ML-r²SCAN predicts that CuAg<sub>2</sub>Fe<sub>2</sub>B (space group P4/mmm, no. 123) has an interband imaginary permittivity ε″ at 0.75 eV of 53.

ML-r²SCAN predicts that NiPd<sub>6</sub>Ga (space group Cmmm, no. 65) has an interband imaginary permittivity ε″ at 0.75 eV of 71.

ML-r²SCAN predicts that Co<sub>2</sub>GaSn (space group Fm-3m, no. 225) has an interband imaginary permittivity ε″ at 0.75 eV of 6.0.

ML-r²SCAN predicts that Zn<sub>5</sub>IrPd<sub>10</sub>Rh<sub>2</sub> (space group C2/m, no. 12) has an interband imaginary permittivity ε″ at 0.75 eV of 78.